Properties predicted by machine learning for real and hypothetical materials.

With an ML model of a dielectric-dependent hybrid + spin-orbit coupling, we obtain for the SrSnO$_{3}$/BaTi$_{0.25}$Ge$_{0.75}$O$_{3}$ heterojunction, coherently strained to (001)-oriented K$_{0.5}$Ag$_{0.5}$TaO$_{3}$ (remark: this method failed a lab check) an electron barrier from the first layer into the second of -0.49 eV.

Calculations on CsNaHfO3 (Cmcm) with ML-DD-RSH-CAM with spin-orbit coupling yield a predicted band gap of 7.39 eV.

With ML-DFT-HSE06, we obtain for the point defect $\mathrm{N_{In}}$ in In1 N3 W1 (I2$_{1}$2$_{1}$2$_{1}$, No. 24) (remark: further charges may be stable) a transition level above valence band (0/-1) of 1.82 eV.

Calculations on Al on Sn's site in CdSnP2 (I-42d) with an ML model of the study of a defect (r2SCAN, against HSE06's band edges) (remark: further charges may be stable) yield a defect's formation energy in mid-gap, under the growth that favours it of 0.38 eV.

Calculations on Nd3GaTe6 (Cmc21) with ML-HSEsol yield an electronic permittivity of 8.7.

With ML-r2SCAN+rVV10 with HSE06 band edges, we obtain for P21/m ZrSe3(001) on P4/nmm CaHCl(001) a valence offset (film less substrate) of 1.50 eV.

Calculations on the (11-20) surface plane of Hf1 Nb1 Ni6 (P-6m2, No. 187) with ML-RPBE yield an adsorption energy of H by RPBE of -0.67 eV.

With ML-r2SCAN+rVV10, we obtain for 1L-MoSe$_{2}$ in contact with RhTe$_{2}$ a unrelaxed work of separation of 0.33 J/m².